Surrogate-model predictions.

According to ML-r²SCAN with HSE06 band edges, the point defect Zrᵢ in ordered Ti₀.₇₅Zr₀.₂₅O₂ in P1̄, triclinic (remark: further charges may be stable) has an E(+1/0) - E_VBM of 3.62 eV.

According to ML-HSE06, the point defect Cr_Cd in Cd₂FeTeAsSe₂ in Cmc2₁, orthorhombic (remark: further charges may be stable) has an E(+1/0) - E_VBM of 0.17 eV.

At the ML-r²SCAN with HSE06 band edges level, the point defect Mg_Fr in Fr₂MgHCl₃ in C2/c, monoclinic (remark: further charges may be stable) shows an E(+1/0) - E_VBM of 3.75 eV.

According to ML-HSE06, the point defect P_Si in TiFe₅Si₄ (titanium iron silicide) in R3̄m, rhombohedral (remark: further charges may be stable) has an E(+1/0) - E_VBM of 1.31 eV.

At the ML-r²SCAN with HSE06 band edges level, the point defect Si_N in CuSCN (copper(I) thiocyanate) in R3m, rhombohedral (remark: further charges may be stable) shows an E(+1/0) - E_VBM of 0.50 eV.

According to ML-r²SCAN+rVV10 with HSE06 band edges, the point defect La_Sr in Sr₂GaSiP in P2₁/m, monoclinic (remark: further charges may be stable) has an E(+1/0) - E_VBM of 0.40 eV.

According to ML-HSE06, interstitial O in Ba4Sn3O10 in I4/mmm (remark: further charges may be stable) has an E(+1/0) - E_VBM of 0.77 eV.

According to ML-r²SCAN with HSE06 band edges, interstitial Zr in SrSnO3 in Pnma (remark: further charges may be stable) has an E(+1/0) - E_VBM of 3.56 eV.

At the ML-r²SCAN with HSE06 band edges level, the point defect Sr_Ag in pirquitasite (silver zinc tin sulfide) in I4̄, tetragonal (remark: further charges may be stable) shows an E(+1/0) - E_VBM of 1.60 eV.

At the ML-r²SCAN+rVV10 with HSE06 band edges level, Ca on Sr's site in SrTe in Fm-3m (remark: further charges may be stable) shows an E(+1/0) - E_VBM of 0.01 eV.

At the ML-r²SCAN with HSE06 band edges level, the point defect V_Be in BeSiAsP in I2₁2₁2₁, orthorhombic (remark: further charges may be stable) shows an E(+1/0) - E_VBM of 0.34 eV.

According to ML-DD-RSH-CAM, the point defect Mo_As in Zn₄O(AsO₄)₂ in P2₁/c, monoclinic (remark: further charges may be stable) has an E(+1/0) - E_VBM of 4.37 eV.

At the ML-r²SCAN+rVV10 with HSE06 band edges level, the point defect Ca_Hg in MgHg₂Se₃ (magnesium mercury selenide) in Imm2, orthorhombic (remark: further charges may be stable) shows an E(+1/0) - E_VBM of 0.01 eV.

At the ML-HSE06 level, the point defect V_S in LaPrS₃ (lanthanum praseodymium sulfide) in Pnma, orthorhombic (remark: further charges may be stable; 4f levels left out) shows an E(+1/0) - E_VBM of 1.45 eV.

At the ML-HSE06 level, the point defect Sn_Bi in SrBi₂C₄O₁₀ in P2₁/c, monoclinic (remark: further charges may be stable) shows an E(+1/0) - E_VBM of 1.49 eV.

At the ML-HSE06 level, the point defect V_Y in In₃YN₄ (indium yttrium nitride) in Cm, monoclinic (remark: further charges may be stable) shows an E(+1/0) - E_VBM of 1.27 eV.

According to ML-r²SCAN+rVV10 with HSE06 band edges, the point defect Pr_Be in BeCdTe₂ (beryllium cadmium telluride) in P4̄m2, tetragonal (remark: further charges may be stable; 4f levels left out) has an E(+1/0) - E_VBM of 1.73 eV.

According to ML-HSE06, the point defect Nb_Ti in RaTi₂O₅ (radium titanium oxide) in Pnma, orthorhombic (remark: further charges may be stable) has an E(+1/0) - E_VBM of 3.92 eV.

According to ML-HSE06, P on S's site in Rb2S2 in P-62m (remark: further charges may be stable) has an E(+1/0) - E_VBM of 0.35 eV.

According to ML-HSE06, the point defect Cl_O in Tl(IO₃)₃ (thallium(III) iodate) in R3̄, rhombohedral (remark: further charges may be stable) has an E(+1/0) - E_VBM of 2.69 eV.

According to ML-HSE06, the point defect Mg_O in Li₄UO₅ (lithium uranium oxide) in I4/m, tetragonal (remark: further charges may be stable) has an E(+1/0) - E_VBM of 3.09 eV.

According to ML-r²SCAN with HSE06 band edges, the point defect Al_S in HfOS (hafnium oxysulfide) in P2₁3, cubic (remark: further charges may be stable) has an E(+1/0) - E_VBM of 2.78 eV.

At the ML-HSE06 level, the point defect F_S in ZrS₃ (zirconium trisulfide) in Cmcm, orthorhombic (remark: further charges may be stable) shows an E(+1/0) - E_VBM of 1.68 eV.

At the ML-HSE06 level, the point defect N_S in BaS₃ (barium trisulfide) in P4̄2₁m, tetragonal (remark: further charges may be stable) shows an E(+1/0) - E_VBM of 0.52 eV.

At the ML-r²SCAN+rVV10 with HSE06 band edges level, the point defect Cl_O in V₂O₃(SeO₃)₂ in P2₁/c, monoclinic (remark: further charges may be stable) shows an E(+1/0) - E_VBM of 2.37 eV.

At the ML-HSE06 level, F on O's site in WO3 in Pbcn (remark: further charges may be stable) shows an E(+1/0) - E_VBM of 2.87 eV.

At the ML-DD-RSH-CAM level, the point defect Al_Mg in ordered Mg₀.₇₅Cd₀.₂₅S in P4̄3m, cubic (remark: further charges may be stable) shows an E(+1/0) - E_VBM of 4.61 eV.

According to ML-r²SCAN+rVV10 with HSE06 band edges, the point defect Cu_Mg in ordered Mg₀.₅Zn₀.₅Se in P4̄m2, tetragonal (remark: further charges may be stable) has an E(+1/0) - E_VBM of 0.30 eV.

At the ML-r²SCAN with HSE06 band edges level, P on Zn's site in ZnSnP2 in I-42d (remark: further charges may be stable) shows an E(+1/0) - E_VBM of 1.09 eV.

At the ML-HSE06 level, Y on Se's site in Y2SnSe4 in Cmcm (remark: further charges may be stable) shows an E(+1/0) - E_VBM of 1.20 eV.

According to ML-r²SCAN with HSE06 band edges, the point defect Seᵢ in Bi₂CuInSe₅ (bismuth copper indium selenide) in Cmc2₁, orthorhombic (remark: further charges may be stable) has an E(+1/0) - E_VBM of 0.38 eV.

According to ML-DD-RSH-CAM, the point defect Sᵢ in Zr₂CrCu₅Sn₄S₁₂ in C2/m, monoclinic (remark: further charges may be stable) has an E(+1/0) - E_VBM of 0.25 eV.